{"formula": "Ta₃CoNi₇Te₂₁", "sg": "Pmmn", "xc": "ML-r²SCAN", "elastic constant (C12) [GPa]": 21}
{"formula": "Mg₄HfIn₇", "sg": "P3̄m1", "xc": "ML-r²SCAN", "elastic constant (C12) [GPa]": 40}
{"formula": "HfRhCu₂", "sg": "I4/mmm", "xc": "ML-r²SCAN", "elastic constant (C12) [GPa]": 169}
{"formula": "GdSnO", "sg": "P4/nmm", "xc": "ML-r²SCAN", "elastic constant (C12) [GPa]": 69}
{"formula": "BaPuGa₄Ag₂Au₃", "sg": "P6₃mc", "xc": "ML-r²SCAN", "elastic constant (C12) [GPa]": 63}
{"formula": "Ag₂IF", "sg": "R3m", "xc": "ML-r²SCAN", "elastic constant (C12) [GPa]": 38}
{"formula": "Ba₂HOBr", "sg": "P3m1", "xc": "ML-r²SCAN", "elastic constant (C12) [GPa]": 30}
{"formula": "CdNi₂O₄", "sg": "P2/c", "xc": "ML-r2SCAN+U", "elastic constant (C12) [GPa]": 118}
{"formula": "Bi(TeO₃)I", "sg": "P2₁/c", "xc": "ML-r2SCAN+rVV10", "elastic constant (C12) [GPa]": 18}
{"formula": "Mn₂AlZn₄", "sg": "P6̄m2", "xc": "ML-r²SCAN", "elastic constant (C12) [GPa]": 60}
{"formula": "Nb₂CS", "sg": "P6₃/mmc", "xc": "ML-r²SCAN", "elastic constant (C12) [GPa]": 111}
{"formula": "ScMgGa3", "sg": "R-3m", "xc": "ML-r²SCAN", "elastic constant (C12) [GPa]": 50}